Within ML-r²SCAN, FeZr on a-ZrO2 (remark: a learned potential made the glass) is found to have an unrelaxed W_ad of 3.70 J/m^2. Within ML-r²SCAN, crystalline W3MoN4 on a-HfO2 (remark: a learned potential made the glass) is found to have an unrelaxed W_ad of 1.74 J/m^2. Within ML-r²SCAN, NiPt on a-ZrO2, with 2 interfacial O atoms per nm² (remark: a learned potential made the glass) is found to have an unrelaxed W_ad of 2.21 J/m^2. Within ML-r²SCAN, Zr3Os on a-HfSiO4 (remark: a learned potential made the glass) is found to have an unrelaxed W_ad of 2.60 J/m^2. Within ML-r²SCAN, CuGa on a-Al2O3 (remark: a learned potential made the glass) is found to have an unrelaxed W_ad of 0.68 J/m^2. RuV on a-ZrO2 was studied in ML-r²SCAN (remark: a learned potential made the glass), where its unrelaxed W_ad equals 2.99 J/m^2. Within ML-r²SCAN, Bi3Pt on amorphous Al2O3 (remark: a learned potential made the glass) is found to have an unrelaxed W_ad of 0.17 J/m^2. Within ML-r²SCAN, W3Tl on a-HfO2 (remark: a learned potential made the glass) is found to have an unrelaxed W_ad of 0.83 J/m^2. Within ML-r²SCAN, Tl3Cu on a-Al2O3 (remark: a learned potential made the glass) is found to have an unrelaxed W_ad of 0.28 J/m^2. Within ML-r²SCAN, AlCu on a-ZrO2 (remark: a learned potential made the glass) is found to have an unrelaxed W_ad of 1.86 J/m^2. Within ML-r²SCAN, OsAl on a-HfO2, with 4.5 interfacial O atoms per nm² (remark: a learned potential made the glass) is found to have an unrelaxed W_ad of 3.33 J/m^2. Within ML-r²SCAN, Pt3Ca on a-Al2O3 (remark: a learned potential made the glass) is found to have an unrelaxed W_ad of 1.74 J/m^2. Within ML-r²SCAN, NiRh on a-ZrO2 (remark: a learned potential made the glass) is found to have an unrelaxed W_ad of 1.92 J/m^2. crystalline Ti3Mg on a-HfO2 was studied in ML-r²SCAN (remark: a learned potential made the glass), where its unrelaxed W_ad equals 3.86 J/m^2. Within ML-r²SCAN, Ba3Hf on a-SiO2 (remark: a learned potential made the glass) is found to have an unrelaxed W_ad of 2.95 J/m^2. Within ML-r²SCAN, Co3Ti on a-ZrO2, with 4.5 interfacial O atoms per nm² (remark: a learned potential made the glass) is found to have an unrelaxed W_ad of 3.67 J/m^2.